Surrogate-model predictions

Compound	Symmetry	System	Method	Remark	Result
MgO	Fm-3m	nearest-neighbour configuration of Sn occupying one Mg site and a single K interstitial	ML-HSE06	-	binding energy (positive if they attract) (Sn_Mg(+2) + K_i(+1) → Sn_Mg–K_i(+3)) -0.81 eV
InGaZnO4	P2/m	complex of an arsenic atom occupying an indium site and lanthanum on the zinc site, an ordered alloy	surrogate HSE06	-	binding energy (positive if they attract) (As_In(+2) + La_Zn(+1) → As_In–La_Zn(+3)) -0.29 eV
beta-Ga2O3	C2/m	complex of a nitrogen atom occupying an oxygen site and a scandium atom occupying a gallium site	ML-HSE06	-	neutral-state association energy -0.35 eV
α-quartz SiO2	-	nearest-neighbour configuration of P substituting for Si and Li at an interstitial site	surrogate HSE06	-	neutral-state association energy 3.88 eV
bulk hexagonal BN	-	Cl substituting for N paired with a Lu atom occupying a B site	ML-HSE06	-	association energy for Cl_N(0) + Lu_B(0) → Cl_N–Lu_B(0) 1.78 eV
wurtzite GaN	P63mc	C on Ga's site next to Y on Ga's site	ML-predicted HSE06	-	charge-conserving binding energy for C_Ga(+1) + Y_Ga(0) → C_Ga–Y_Ga(+1) 0.6 eV
bulk 2H-MoS2	-	K interstitial directly beside a single Re atom replacing Mo	ML-estimated HSE06	shallow levels aren't counted	+1/0 thermodynamic level (from VBM) 1.42 eV
cubic Y2O3	-	Ge_Y-Na_Y pair	ML-predicted HSE06	-	binding energy of the complex formed via Ge_Y(-1) + Na_Y(-2) → Ge_Y–Na_Y(-3) -0.25 eV
monoclinic HfO2	P21/c	Fe at a Hf site beside Ba on the Hf site	surrogate HSE06	-	binding energy for Ba_Hf(0) + Fe_Hf(0) → Ba_Hf–Fe_Hf(0) 1.2 eV
zinc-blende GaAs	F-43m	Te_As substitution next to interstitial Cr	surrogate HSE06	shallow levels aren't counted	position of the +2/+1 level above the VBM 0.57 eV
GaSb	-	+3 state of La_Ga bound to a nearest-neighbour Ga vacancy, zinc-blende	surrogate HSE06	-	hopping barrier for long-range diffusion 2.12 eV
β-Si3N4	-	nearest-neighbor pair of Ti substituting for Si and K on the Si site	ML-predicted HSE06	shallow levels aren't counted	energy of the -1/-2 transition above the valence band top 2.47 eV